Surrogate-model predictions

ML-HSE06 predicts that a nearest-neighbor pair of a nickel atom at an interstitial site and silicon at a sulfur site in zinc-blende ZnS (remark: shallow levels aren't counted) has a transition level for +1/0 relative to the VBM of 1.14 eV.
ML-predicted HSE06 gives a F atom at an interstitial site next to a K interstitial in β-Ga2O3 (C2/m) (remark: shallow levels aren't counted) a +1/0 transition level relative to the CBM (downward) of 3.28 eV.
ML-estimated HSE06 predicts that a complex of the Nb-on-Ge substitution and one H atom in an interstitial position at nearest-neighbour separation in rutile GeO2 (remark: shallow levels aren't counted) has a distance of the +2/0 level below the conduction band of 0.19 eV.
surrogate HSE06 gives a nearest-neighbor pair of W on the Al site and an As_O substitution in sapphire (Al2O3) a binding energy (positive if they attract) (As_O(+3) + W_Al(+3) → As_O–W_Al(+6)) of -2.08 eV.
ML-HSE06 predicts that the C_Y-N_O pair in C-type Y2O3 has a binding energy for all-neutral constituents of 3.81 eV.
ML-predicted HSE06 predicts that Al on Si's site next to Ga on Si's site in Si-I has a binding energy for Al_Si(-1) + Ga_Si(-1) → Al_Si–Ga_Si(-2) of -0.67 eV.
ML-estimated HSE06 predicts that Y at a Be site next to interstitial C in wurtzite BeO has a binding energy evaluated at mid-gap of 0.86 eV.
surrogate HSE06 predicts that Re on Zr's site next to interstitial Mn in monoclinic ZrO2 has a E_B (neutral) of 0.74 eV.
ML-HSE06 predicts that a complex of a B atom occupying a La site and a C atom occupying an O site in A-La2O3 (remark: shallow levels aren't counted) has a charge transition level (+4/+2) below the conduction band minimum of 2.33 eV.
surrogate HSE06 gives S_O with a neighbouring V_O, q = +2 in litharge-type SnO a rate-limiting migration barrier of 1.52 eV.
surrogate HSE06 predicts that La on In's site next to O on As's site in In0.5Ga0.5As, with In and Ga in alternate (001) planes (the real alloy is mostly random) has a binding energy (Fermi level at the conduction band's bottom) of 0.71 eV.
estimated HSE06 gives a Zn atom occupying an Al site beside F substituting for O in rhombohedral LaAlO3 a E_B (neutral) of 5.16 eV.
surrogate HSE06 predicts that W on the Hf sublattice directly beside W occupying one Hf site in HfO2 (Pca21) (remark: shallow levels aren't counted) has a E(-1/-2) − E_VBM of 4.82 eV.
ML-predicted HSE06 predicts that a Na atom at an interstitial site beside a Cu interstitial in α-quartz SiO2 has a charge-conserving binding energy for Cu_i(+2) + Na_i(+1) → Cu_i–Na_i(+3) of -1.44 eV.
estimated HSE06 gives the first-neighbour pair formed by Sb occupying one C site and the V_C defect in 4H-SiC a binding energy (positive if they attract) (between neutral defects) of 2.86 eV.
ML-predicted HSE06 gives Mn replacing a Ca atom paired with a Be_i interstitial in CaF2 (Fm-3m) (remark: shallow levels aren't counted) a location of ε(+3/+2) above the valence band edge of 2.36 eV.
ML-HSE06 gives the Ta_Ga-V_Ga pair, q = -2 in zinc-blende GaAs a rate-limiting migration barrier of 2.09 eV.
ML-predicted HSE06 predicts that zirconium in place of one gallium atom paired with a lithium interstitial in wurtzite GaN has a binding energy (positive if they attract) (Fermi level at the conduction band's bottom) of -0.37 eV.
surrogate HSE06 gives copper replacing a silicon atom paired with magnesium at a silicon site in HfSiO4 (I41/amd) (remark: shallow levels aren't counted) a ε(+1/0) − E_V of 0.6 eV.
surrogate HSE06 gives the nearest-neighbour configuration of a single Ge atom replacing C and substitutional Au on the C site in diamond (remark: shallow levels aren't counted) a -1/-2 level, VBM-referenced of 4.99 eV.
ML-estimated r2SCAN predicts that K(Al) diffusing via V(Al) in the -5 charge state in AlN (wurtzite) has a migration barrier of 2.72 eV.
ML-estimated HSE06 gives the Ni interstitial immediately neighbouring a single F atom replacing O in bixbyite In2O3 a binding energy with the Fermi level at the host's own trapped hole's level of -0.8 eV.
estimated HSE06 gives Ga replacing a Hf atom next to La on the Hf site in HfZrO4 (Pc) (an ordered alloy) (remark: shallow levels aren't counted) a charge transition level (+2/+1) below the conduction band minimum of 5.13 eV.
estimated HSE06 gives Li occupying one In site with substitutional Al on the Zn site as its nearest neighbour in InGaZnO4 (P2/m) (an ordered alloy) a binding energy (positive if they attract) (Al_Zn(+1) + Li_In(0) → Al_Zn–Li_In(+1)) of 0.13 eV.